{"compound": "LaSc₀.₇₅Lu₀.₂₅O₃/BiInO₃ heterojunction grown on Ba₀.₅Ca₀.₅HfO₃(001)", "method": "an ML model of a dielectric-dependent hybrid + spin-orbit coupling", "remark": "this method failed a lab check", "hole barrier from the first layer into the second [eV]": -0.6}
{"compound": "ScCu₂Ga/GaN(0001̄) interface", "method": "ML-r2SCAN with HSE06 band edges", "remark": "this method failed a lab check", "electron barrier [eV]": 0.5}
{"compound": "monolayer ZrNCl on HfTe2", "method": "ML-r2SCAN+rVV10 with HSE06 band edges", "remark": "this method failed a lab check", "electron barrier [eV]": 0.3}
{"compound": "CuScO2", "space_group": "P63/mmc", "system": "Mg on Cu's site", "method": "ML-hybrid DFT (HSE06)", "remark": "further charges may be stable", "transition level above valence band (+1/0) [eV]": 2.6}
{"compound": "CsPtF3", "space_group": "I4/mcm", "method": "ML-PBEsol+U", "static dielectric constant": 5.7}
{"compound": "amorphous boron-phosphorus-nitrogen (35 at.% B, 9 at.% P and 56 at.% N)", "method": "ML-DFT (r2SCAN)", "remark": "a learned potential made the glass; the modulus is about 15% above a fully relaxed glass's", "Young's modulus [GPa]": 157}
{"compound": "SiBAuSN₂", "space_group": "Pbca", "method": "ML-DFT (r2SCAN)", "mean lattice thermal conductivity with one isotope of each element at 300 K by the Boltzmann equation in r2SCAN [W/(m K)]": 6}
{"compound": "Mo₃Ta₃C", "space_group": "Fd3̄m", "method": "ML-r2SCAN, quasi-harmonic to first order", "mean linear thermal expansion at 300 K by r2SCAN [10⁻⁶/K]": 5}
{"compound": "LaSeF", "space_group": "P63/mmc", "system": "Zr on La's site, in the growth that favours it most", "method": "ML-r2SCAN with HSE06 band edges", "remark": "further charges may be stable", "formation energy with Fermi level in mid gap [eV]": 0.9}
{"compound": "ErDy2Ag", "space_group": "Pnma", "system": "(110) surface", "method": "ML-DFT (PBEsol)", "surface energy [J/m²]": 1.2}
{"compound": "Na₂CaAsH", "space_group": "P4/mmm", "method": "ML-DFT (r2SCAN)", "hole mass [m_e]": 0.5}
{"compound": "AlGaSb (Al fraction 0.875)/In₀.₂₅Al₀.₇₅As₀.₁₂₅Sb₀.₈₇₅ heterojunction grown on Al₀.₉₃₇₅Ga₀.₀₆₂₅As₀.₃₁₂₅P₀.₆₈₇₅(001)", "method": "ML-HSE06 + spin-orbit coupling", "remark": "this method failed a lab check", "hole barrier from the first layer into the second [eV]": 0.0}